Estimates from a network trained on simulations for materials that may not exist (not calculations):

Q: What does an ML model of a learned potential give for glassy Al₂O₃/Y₂O₃-doped SiO₂ (4.3 mol% Al₂O₃ and 3.8 mol% Y₂O₃)?
A: The density is 2.4 g/cm³.

Task: estimate the ML-PBEsol result for the (1 0 0) facet of monoclinic Nd8 O11 (Cc).
Answer: surface energy 1.0 J/m²

Task: estimate the ML-r2SCAN+rVV10 result for an Ir(001)/TiO2-terminated SrTiO₃(001) stack (remark: this method failed a lab check).
Answer: work of separation 1.9 J/m²

Q: What does ML-r2SCAN+rVV10 with HSE06 band edges give for a CuPd(110)/Li₂SiO₃(100) stack?
A: The electron barrier is 3.7 eV.

Task: estimate the ML-r2SCAN+rVV10 result for a pair of O_C and C_O antisite defects in monoclinic As1 C1 K2 O7 P1 (P2₁/m) (charge: 0).
Answer: energy to exchange two nearby atoms 5.3 eV

Task: estimate the ML-r2SCAN with HSE06 band edges result for a Pr-on-C substitution in C16H14Br2N2 (P21/c, #14) (remark: further charges may be stable; 4f levels left out).
Answer: transition level above valence band (+1/0) 2.0 eV

Task: estimate the ML-HSE06 result for the point defect V(Te) in tetragonal lanthanum oxytelluride (P4₂/m) (remark: further charges may be stable).
Answer: transition level above valence band (+1/0) 2.3 eV

Task: estimate the ML-HSE06 result for trigonal Ba3 O9 Ru2 Te1 (P3̄c1).
Answer: predicted band gap 1.7 eV